Surrogate-model predictions for possibly hypothetical materials (not simulated directly):

We ran ML-r2SCAN+rVV10 on cubic CeO₂ (111) on a tetragonal CuAlS₂ (101) substrate (remark: this method failed a lab check) and found that its work of separation (WoS) is 1.17 J/m2.